Machine-learning estimates, not calculations

compound, method, remark, W_sep [J m⁻²]
Cr₃C₂(100)/Ti₃AlN(100) interface, ML-r²SCAN+rVV10, -, 4.56
GaAs(111)A/BaCl₂(001) interface, ML-r²SCAN+rVV10, -, 0.43
BeS(100)/K₂PtCl₆(100) interface, ML-r²SCAN+rVV10, -, 0.54
TaNi₂(001)/AuSn₄(110) interface, ML-r²SCAN+rVV10, -, 2.97
Fm-3m Pd(110) on Pm-3m VIr3(111), ML-r²SCAN+rVV10, -, 3.97
Rh(111)/BaCu₂O₂(001) interface, ML-r²SCAN+rVV10, this method failed a lab check: work of separation, 1.59
monoclinic MoO₂(010)/SrHg(111) interface, ML-r²SCAN+rVV10, -, 1.95
Mo₂N(101)/Ru(0001) interface, ML-r²SCAN+rVV10, -, 5.1
Ba(110)/rhombohedral MoB2-structured MoB₂(10−14), ML-r²SCAN+rVV10, "this method has passed no lab check, and failed one on pairs that react", 2.11
P63/mmc Zr2InN(0001) on Fd-3m NdPt2(111), ML-r²SCAN+rVV10, -, 3.51
Pd(001)/V-terminated cubic perovskite-structured SrVO₃(001), ML-r²SCAN+rVV10, "this method has passed no lab check, and failed one on pairs that react", 1.69
PdHg(101)/Fe₂B(001) interface, ML-r²SCAN+rVV10, -, 2.89
Mg(10-10)/SrPd₅(11-21) interface, ML-r²SCAN+rVV10, -, 2.91
hexagonal GaN(11-20)/Sr₂ZnN₂(001) interface, ML-r²SCAN+rVV10, -, 2.07
Ni₃B(001)/monoclinic HfO₂(10-1) interface, ML-r²SCAN+rVV10, this method failed a lab check: work of separation, 2.06
Zr₃Al₃C₅(0001)/Tl₂PtCl₆(111) interface, ML-r²SCAN+rVV10, this method failed a lab check: work of separation, 2.06
FePt(100)/Co₂Si(100) interface, ML-r²SCAN+rVV10, -, 5.14
P-3m1 Ti2O(01-11) on Fm-3m TiN(100), ML-r²SCAN+rVV10, -, 2.2
MoP(0001)/Zn₂V₂O₇(021) interface, ML-r²SCAN+rVV10, this method failed a lab check: work of separation, 2.51
P-3m1 Ag2F(10-10) on Pnna BiTaO4(010), ML-r²SCAN+rVV10, this method failed a lab check: work of separation, 1.07
Fm-3m PaAs(100) on I41/amd Sn(110), ML-r²SCAN+rVV10, -, 1.34
Pnma NiSi(011) on Fm-3m CaS(100), ML-r²SCAN+rVV10, this method failed a lab check: work of separation, 0.91
Li(110)/RbAlF₄(001) interface, ML-r²SCAN+rVV10, this method failed a lab check: work of separation, 0.01
SrCuAs(0001)/CuGaS₂(110) interface, ML-r²SCAN+rVV10, -, 0.77
BaNb₄O₆(001)/cubic CdSe(100) interface, ML-r²SCAN+rVV10, this method failed a lab check: work of separation, 1.15
Na₂Se(111)/ZnGeO₃(0001) interface, ML-r²SCAN+rVV10, -, 1.48
Ga(001)/Ba₃SnO(111) interface, ML-r²SCAN+rVV10, -, 1.72
PtCoO₂(0001)/ZrS(001) interface, ML-r²SCAN+rVV10, -, 3.35
Ag(110)/CoPt(100) interface, ML-r²SCAN+rVV10, -, 2.63
CuSe₂(001)/LiGa(111) interface, ML-r²SCAN+rVV10, -, 2.28
Ta(100)/Co₂MnSi(110) interface, ML-r²SCAN+rVV10, -, 4.24
TiSi₂(010) [Cmcm]/Ti₂N(111) interface, ML-r²SCAN+rVV10, -, 3.91